Machine-learning estimates, not calculations

Ta₂Ni(110) deposited on Sc₂Si₂O₇(010) by ML-r2SCAN+rVV10 (remark: this method failed a lab check: work of separation) → ideal work of separation 2.4 J m-2
CaSe(100) deposited on LaOF(001) by ML-r2SCAN+rVV10 → ideal work of separation 1.3 J m-2
CaI₂(0001) deposited on ZrGeTe₄(010) by ML-r2SCAN+rVV10 → ideal work of separation 0.15 J m-2
LiGa(110) deposited on LaOF(001) by ML-r2SCAN+rVV10 (remark: this method failed a lab check: work of separation) → ideal work of separation 0.93 J m-2
PbTi₃O₇(001) deposited on YOF(0001) by ML-r2SCAN+rVV10 → ideal work of separation 1.17 J m-2
Ir(111) deposited on Lu(101̄0) by ML-r2SCAN+rVV10 → ideal work of separation 5.07 J m-2
Nb₂AlC(0001) deposited on PtTe(0001) by ML-r2SCAN+rVV10 → ideal work of separation 2.76 J m-2
PdCoO₂(0001) deposited on AgYTe₂(001) by ML-r2SCAN+rVV10 (remark: this method failed a lab check: work of separation) → ideal work of separation 2.33 J m-2
WSi₂(101) deposited on Tl(0001) by ML-r2SCAN+rVV10 → ideal work of separation 1.42 J m-2
Pmmn Cu3Al(100) on Fd-3m YNi2(111) by ML-r2SCAN+rVV10 → ideal work of separation 3.23 J m-2
Nb₅Ge₃(110) deposited on Co₂Si(100) by ML-r2SCAN+rVV10 → ideal work of separation 4.97 J m-2
P4/mmm MnPt(101) on P6/mmm NbAu2(10-10) by ML-r2SCAN+rVV10 → ideal work of separation 3.92 J m-2